Machine-learning estimates, not calculations

Calculations on sulfur on the oxygen site adjacent to the vanadium interstitial in monoclinic hafnium dioxide with ML-HSE06 yield a binding energy (positive if they attract) (S_O(0) + vanadium_i(0) → S_O–vanadium_i(0)) of 0.5 eV. With ML-predicted HSE06, we obtain for Be on C's site next to Te on Si's site in 3C-SiC a binding energy for E_F pinned at the valence band's top of 1.05 eV. Calculations on the Ca_Ga-Hf_Ga pair in wurtzite GaN in P63mc with surrogate HSE06 yield a charge-neutral pair binding energy of 3.28 eV. With estimated HSE06, we obtain for Sb on the Zn sublattice immediately neighbouring a vacancy on the In sublattice in crystalline InGaZnO4, with Ga and Zn ordered in rows a binding energy with pair and constituents neutral of 6 eV. Calculations on the F_O-Mn_Al complex in α-Al2O3 in R-3c with ML-estimated HSE06 yield a binding energy (positive if they attract) (F_O(+1) + Mn_Al(+1) → F_O–Mn_Al(+2)) of -0.29 eV. Calculations on a nearest-neighbor pair of Zr in place of one Al atom and Zn substituting for Al in wurtzite AlN with ML-predicted HSE06 yield a binding energy, neutral complex from neutral partners of 4.36 eV. Calculations on the 0 state of Co_i in ZrO2 in P21/c (monoclinic) with ML-predicted HSE06 yield a diffusion barrier of 2.06 eV. Calculations on Zr at a site normally held by Ge as a nearest neighbour of substitutional S on the Ge site in germanium with ML-HSE06 yield an association energy for S_Ge(0) + Zr_Ge(0) → S_Ge–Zr_Ge(0) of 0.94 eV.